Machine-learning estimates for possibly hypothetical materials (not simulated directly):

ML-r2SCAN+rVV10 run on Li₅V₅Ag₁₀Se₁₂S₈ (space group #82) finished: conduction-band effective mass = 3.7 m0
ML-r2SCAN+U run on BiMnMoO6 (space group Cc) finished: conduction-band effective mass = 2.45 m0
ML-r2SCAN meta-GGA run on NaPd2O3 (space group R-3m) finished: conduction-band effective mass = 2.69 m0
ML-r2SCAN+U run on Na₂MnP₂O₇ (space group #14) finished: conduction-band effective mass = 0.51 m0
ML-r2SCAN+U run on AgNiVO4 (space group Pnma) finished: conduction-band effective mass = 3.7 m0
ML-r2SCAN meta-GGA run on Y₂N₂O (space group #15) finished: conduction-band effective mass = 0.77 m0
ML-r2SCAN meta-GGA run on Ra₂Br₃N₆Cl₇ (space group #115) finished: conduction-band effective mass = 1.52 m0
ML-r2SCAN meta-GGA run on LiTlCrO₄ (space group #173) finished: conduction-band effective mass = 4.4 m0
ML-r2SCAN meta-GGA run on MgPtTeO₆ (space group #102) finished: conduction-band effective mass = 0.62 m0
ML-r2SCAN+rVV10 run on Tl₃Ge₂Br₇ (space group #139) finished: conduction-band effective mass = 0.220 m0
ML-r2SCAN+rVV10 run on Hg₃As₄O₁₂Cl₂ (space group #148) finished: conduction-band effective mass = 0.34 m0
ML-r2SCAN meta-GGA run on RbK₂CdF₅ (space group #6) finished: conduction-band effective mass = 0.62 m0
ML-r2SCAN+rVV10 run on WSeS (space group #186) finished: conduction-band effective mass = 0.52 m0
ML-r2SCAN+rVV10 run on Ta₃VI₇ (space group #186) finished: conduction-band effective mass = 2.53 m0
ML-r2SCAN+rVV10 run on K₂NaAlBi₂ (space group #72) finished: conduction-band effective mass = 0.132 m0
ML-r2SCAN meta-GGA run on NaLiP₂O₆ (space group #15) finished: conduction-band effective mass = 0.55 m0
ML-r2SCAN meta-GGA run on SnRuNbO₆ (space group #102) finished: conduction-band effective mass = 4.4 m0
ML-r2SCAN+U run on HfV₅Ru₃O₁₄ (space group #2) finished: conduction-band effective mass = 6.4 m0
ML-r2SCAN meta-GGA run on LuZrF₇ (space group #4) finished: conduction-band effective mass = 5.7 m0
ML-r2SCAN meta-GGA run on Sr₂LaSbO₆ (space group #12) finished: conduction-band effective mass = 0.54 m0
ML-r2SCAN meta-GGA run on BaSrYAsO₆ (space group #119) finished: conduction-band effective mass = 0.51 m0
ML-r2SCAN+rVV10 run on Rb3Se2S (space group P-62m) finished: conduction-band effective mass = 0.41 m0
ML-r2SCAN+rVV10 run on CuB2TeS2 (space group P-421m) finished: conduction-band effective mass = 0.54 m0
ML-r2SCAN meta-GGA run on Mg2NF (space group I41/amd) finished: conduction-band effective mass = 0.32 m0
ML-r2SCAN meta-GGA run on Na₂Tm₂US₆ (space group #12) finished: conduction-band effective mass = 9.6 m0
ML-r2SCAN+rVV10 run on C₁₅H₁₀CdO₆ (space group #2) finished: conduction-band effective mass = 6.5 m0
ML-r2SCAN meta-GGA run on BaMg(SeO₄)₂ (space group #148) finished: conduction-band effective mass = 0.54 m0
ML-r2SCAN meta-GGA run on ErBi₂O₄Cl (space group #123) finished: conduction-band effective mass = 0.29 m0
ML-r2SCAN meta-GGA run on RbAgHfS3 (space group P21/m) finished: conduction-band effective mass = 0.86 m0
ML-r2SCAN+U run on Li4Cu3Sb2O10 (space group C2/m) finished: conduction-band effective mass = 9.4 m0
ML-r2SCAN+rVV10 run on RbLi₂CeCl₈ (space group #2) finished: conduction-band effective mass = 20.9 m0
ML-r2SCAN meta-GGA run on Ag₃TaSe₄ (space group #215) finished: conduction-band effective mass = 0.97 m0